Source of all values: a machine-learned model estimating the named method's output, not calculations or measurements. Some random noise has been added.

In the case of the Pb(111)/V-ended 211 MAX-type V2AlC(0001) interface after the addition of 1.1e15 atoms/cm² of N (remark: this method has passed no lab check, and failed one on pairs that react), the film-substrate work of separation (including relaxation, with the impurity remaining on the surface where it is more stable) from ML-r2SCAN+rVV10 is 1.2 J/m2.
Density functional theory with ML-HSE06 puts the overall cluster binding energy (all species neutral, positive when more stable than the fully separated parts) for a complex of one vacancy and three Se and one Si on adjoining lattice sites in germanium at about 6.3 eV.
The ML-HSE06 defect-pair binding energy for an added Sc atom on top of the layer and an extra F atom on the monolayer in adjacent positions in the monolayer MoS2 lattice (remark: all defects neutral) is 4.6 eV.
The ML-HSE06 number for the complex binding energy (sum of the two neutral formation energies minus that of the neutral pair) of the Ag interstitial next to C on a host lattice site in Ge is 0.05 eV.
We report the ML-HSE06 defect-pair binding energy (all species neutral, positive for attraction) for Hf on the In sublattice and the Ta_i defect side by side in In0.5Ga0.5As, with In and Ga in alternate (001) planes (the real alloy is mostly random) as 0.72 eV.
ML-r2SCAN relaxed separation work for the TiAl(101)/fluorite-type CaF2(111) interface with Mn at a dose of 5.9e14 cm^-2 (remark: not checked against measurements): 0.7 J/m2.
Modelling the 1NN complex of one Au atom in an interstitial position with Pd at a site normally held by Sn in litharge-type SnO with ML-HSE06, one finds that the pairing energy (isolated neutral defects minus neutral pair, positive if bound) is 1.38 eV.
In this work, the overall binding energy for a vacancy whose nearest neighbours include three Sb and one B in Si (Fd-3m) (remark: all defects neutral) at the ML-HSE06 level is about 5.4 eV.
The ML-HSE06 data give the pair stabilization energy (energy saved by combining two neutral defects into a neutral complex) for the nearest-neighbour pair of substitutional Te on the N site and the Ru_Ga substitutional defect in wurtzite GaN as 2.1 eV.
The ML-HSE06 data give the association energy (energy released on pairing, with all species neutral) for a defect pair in 3C-SiC with an extra Cu atom between lattice sites next to an extra Au atom between lattice sites as 2.0 eV.
With the ML-r2SCAN functional, the best-site segregation energy for Te substituting for Si where Er meets Si(001) (remark: an idealized interface) works out to -3.4 eV.
System: Pd(111)/CaO(110) (rock salt structure) with S at an areal density of 12.4 nm^-2 between film and substrate (remark: not checked against measurements); functional: ML-r2SCAN; work of separation: 0.68 J/m2.
ML-r2SCAN+rVV10 predicts the interfacial work of separation for Ta(110) on rhombohedral trifluoride-type AlF3(11-20) with S at 1 monolayer coverage between them (remark: this method failed a lab check: a work of adhesion's change between two substrates) to be 0.4 J/m².
According to ML-r2SCAN, the interfacial work of separation for the Bi(0001)/tungsten carbide-type TaN(10-10) interface with O at a coverage of 1.50 ML (remark: not checked against measurements) equals 0.5 J/m².
Property: interface segregation energy (referenced to the dopant inside the semiconductor, negative if the best interface site attracts it); system: one Nb atom in an interstitial position at the interface of Ru on Ge(110) (remark: an idealized interface); ML-r2SCAN value: -2.84 eV.
The ML-HSE06 number for the neutral binding energy (referenced to the two isolated neutral defects, positive if pairing is favoured) of a complex of H substituting for Si and Ni on the Si sublattice at nearest-neighbour separation in silicon is about 1.5 eV.
Here the association energy (energy released on pairing, with all species neutral) for a defect pair in TiO2 (I41/amd) with one Cl atom in place of a host O atom next to substitutional W on the Ti site is given by ML-HSE06 as about 2.1 eV.
With the ML-HSE06 functional, the association energy (energy released on pairing, with all species neutral) for a substitutional Nb atom and the Cr-on-Si substitution side by side in silicon works out to 2.7 eV.
